A machine-learned model estimated all of the following values to approximate the stated functional; they are not calculations or measurements. Some random noise has been added.

If ML-r2SCAN+rVV10 is used for RuAl(110) on IrO2(110) (rutile structure) with Cl impurities at 1.3e15 cm⁻² where the two meet (remark: this method has passed no lab check, and failed one on pairs that react), the resulting work of separation is 2.0 J/m².
For the best-site segregation energy for Bi on a host lattice site at the SiGe(001) face beneath a layer of Cr3Ge (remark: an idealized interface), the ML-r2SCAN value is -1.8 eV.
For the Pd(001)/rock salt-type MgO(110) stack with an amount of H equivalent to 0.70 ML between the layers (remark: not checked against measurements), ML-r2SCAN gives the work of separation (relaxed, with the impurity staying on whichever surface gives the lower energy) as 1.41 J/m².
For a pair of adjacent defects in SiGe comprising one B atom in an interstitial position and F substituting for Ge, the ML-HSE06 pair binding strength (energy by which the neutral pair lies below its separate neutral constituents) is 4.0 eV.
Based on ML-r2SCAN, the best-site segregation energy for Ag at an interstitial site at the plane of contact between Ti and Ge(110) (remark: an idealized interface) is estimated at about -2.2 eV.
Q: What is the ML-r2SCAN interface segregation energy for an extra Pd atom between lattice sites at the buried interface of NbAl3-covered Si(001) (remark: an idealized interface)? A: -1.2 eV.
Based on ML-r2SCAN, the segregation energy per atom (most stable interface position minus a position inside the semiconductor) for an interstitial vanadium atom at the buried interface of Ca2In-covered Ge(110) (remark: an idealized interface) is estimated at -1.6 eV.
